Output of a DFT surrogate for materials that may not exist (not calculations).

[ML-r2SCAN+rVV10] monolayer α-In2Se3 (octahedral In down) on NiSi2(110): ideal work of separation (unrelaxed) = 0.71 J m-2
[ML-r2SCAN+rVV10] monolayer WSe2 on Au(100): ideal work of separation (unrelaxed) = 0.70 J m-2
[ML-r2SCAN+rVV10] Td-WTe2 contact to 1L-α-In2Se3 (tetrahedral In down): ideal work of separation (unrelaxed) = 0.24 J m-2
[ML-r2SCAN+rVV10] PtTe contact to 1L-SnO: ideal work of separation (unrelaxed) = 0.28 J m-2
[ML-r2SCAN+rVV10] CoSi2(111) contact to 1L-ZrSe2: ideal work of separation (unrelaxed) = 0.69 J m-2
[ML-r2SCAN+rVV10] Pd(100) contact to 1L-GaTe: ideal work of separation (unrelaxed) = 1.57 J m-2
[ML-r2SCAN+rVV10] Ti(0001) contact to 1L-BiOCl: ideal work of separation (unrelaxed) = 5.40 J m-2
[ML-r2SCAN+rVV10] Ag(100) contact to 1L-GaSe: ideal work of separation (unrelaxed) = 0.52 J m-2
[ML-r2SCAN+rVV10] Zn(0001) contact to 1L-HfS2: ideal work of separation (unrelaxed) = 0.47 J m-2
[ML-r2SCAN+rVV10] Td-WTe2 contact to 1L-MoSSe (S side down): ideal work of separation (unrelaxed) = 0.28 J m-2
[ML-r2SCAN+rVV10] Cu(100) contact to 1L-WSSe (S side down): ideal work of separation (unrelaxed) = 0.96 J m-2
[ML-r2SCAN+rVV10] IrTe2 contact to 1L-PtSe2: ideal work of separation (unrelaxed) = 0.38 J m-2
[ML-r2SCAN+rVV10] Y(0001) contact to 1L-SnS2: ideal work of separation (unrelaxed) = 8.66 J m-2
[ML-r2SCAN+rVV10] Co(10-10) contact to 1L-PdS2: ideal work of separation (unrelaxed) = 2.86 J m-2
[ML-r2SCAN+rVV10] TaC(100) contact to 1L-BiOBr: ideal work of separation (unrelaxed) = 0.47 J m-2
[ML-r2SCAN+rVV10] Ru(0001) contact to 1L-BiOCl: ideal work of separation (unrelaxed) = 0.58 J m-2
[ML-r2SCAN+rVV10] monolayer PbI2 on Zn(10-10): ideal work of separation (unrelaxed) = 0.25 J m-2
[ML-r2SCAN+rVV10] TiN(100) contact to 1L-PdS2: ideal work of separation (unrelaxed) = 1.14 J m-2
[ML-r2SCAN+rVV10] NbSe2 contact to 1L-SnS2: ideal work of separation (unrelaxed) = 0.24 J m-2
[ML-r2SCAN+rVV10] Bi(0001) contact to 1L-GaSe: ideal work of separation (unrelaxed) = 0.23 J m-2
[ML-r2SCAN+rVV10] Cu(110) contact to 1L-SnO: ideal work of separation (unrelaxed) = 1.23 J m-2
[ML-r2SCAN+rVV10] monolayer GaSe on Sn(100): ideal work of separation (unrelaxed) = 0.32 J m-2
[ML-r2SCAN+rVV10] Cu(100) contact to 1L-α-In2Se3 (octahedral In down): ideal work of separation (unrelaxed) = 1.58 J m-2
[ML-r2SCAN+rVV10] Sn(100) contact to 1L-SnSe2: ideal work of separation (unrelaxed) = 0.70 J m-2